These calculated values have been blurred a little, so none is exact.

For gallium occupying germanium or silicon sites at the interface of silicon grown on (001)-oriented Si₀.₇₅Ge₀.₂₅ (1.66·10¹⁴ at./cm²) (remark: the alloy is an ordered stand-in), the E_rel (Si site, Si₀.₇₅Ge₀.₂₅ interior, main interface site = 0) expected from approximate HSE06 is about -0.05 eV.
In this work, the relative energy E_rel on an interior Si lattice site (main interface site taken as zero) for C substituting for Ge or Si at the Si₀.₅Ge₀.₅/Si(111) heterointerface (1.95·10¹⁴ at./cm²) (remark: the alloy is an ordered stand-in) at the approximate r2SCAN level is about 0.11 eV.
According to approximate r2SCAN, the relative energy ΔE at the substitutional Ge site in the third atomic layer of Si₀.₂₅Ge₀.₇₅ (main interface site taken as zero) for P_Ge or P_Si at the Ge/Si₀.₂₅Ge₀.₇₅(001) heterointerface (1.59·10¹⁴ at./cm²) (remark: the alloy is an ordered stand-in) equals 0.0 eV.
With approximate HSE06, the energy difference ΔE (Si site in the 2nd Si₀.₂₅Ge₀.₇₅ atomic plane minus main interfacial site) for C in place of Ge or Si at the interface of Ge on Si0.25Ge0.75(001) (1.59×10¹⁴ per cm²) (remark: the alloy is an ordered stand-in) is about 0.01 eV.
Our approximate r2SCAN estimate of the energy change on moving the dopant from the main interface site to the P site in the sixth atomic layer on the InP side for C in place of As or P at the interface of In0.5Ga0.5As on InP(001) (1.43×10¹⁴ per cm²) is 0.2 eV.
In this work, the E(interstitial at interface) − E(main interface site) for the oxygen interstitial defect at the interface formed by Si₀.₅Ge₀.₅ on the (111) face of silicon (1.95·10¹⁴ at./cm²) (remark: the alloy is an ordered stand-in) at the approximate r2SCAN level is 0.1 eV.
The short answer is that the approximate HSE06 E(interstitial at interface) − E(main interface site) for Cl as an interstitial at the interface of GaAs on Ge(110) (1.46×10¹⁴ per cm²) is about 0.02 eV.
According to approximate r2SCAN, the E(interstitial at interface) − E(main interface site) for the fluorine interstitial at the interface between AlAs and the GaAs(001) substrate (1.56·10¹⁴ at./cm²) equals 0.0 eV.
Density functional theory with approximate r2SCAN puts the impurity energy with respect to the principal interfacial site for Ge-site substitution in the fourth atomic plane of germanium for substitutional Sn on the Ge site at the GaAs/Ge(110) interface (1.46·10¹⁴ at./cm²) at about 0.1 eV.
